Surrogate-model predictions

Within ML-predicted r2SCAN+rVV10, Nb<sub>3</sub>Al<sub>2</sub>C(110)/Pd<sub>3</sub>Sn(110) is found to have a work of separation of 4.33 J/m².

Hf(0001)/Ta<sub>2</sub>GaC(0001) was studied in ML-predicted r2SCAN+rVV10, where its work of separation equals 5.3 J/m².

Rh(111)/BiPO<sub>4</sub>(0001) was studied in ML-predicted r2SCAN+rVV10 (remark: this method failed a lab check: work of separation), where its work of separation equals 1.08 J/m².

Ti<sub>3</sub>AlC(110)/Ti<sub>3</sub>Al(0001) was studied in ML-predicted r2SCAN+rVV10, where its work of separation equals 3.99 J/m².

TiB(101)/TbTe(100) was studied in ML-predicted r2SCAN+rVV10, where its work of separation equals 2.09 J/m².

Within ML-predicted r2SCAN+rVV10, Pd<sub>7</sub>Se<sub>2</sub>(10-1)/CoPt(100) is found to have a work of separation of 3.5 J/m².

Within ML-predicted r2SCAN+rVV10, Rh<sub>2</sub>S<sub>3</sub>(100)/MgO(100) is found to have a work of separation of 0.58 J/m².

Na(110)/CuGaSe<sub>2</sub>(101) was studied in ML-predicted r2SCAN+rVV10 (remark: this method failed a lab check: work of separation), where its work of separation equals 1.17 J/m².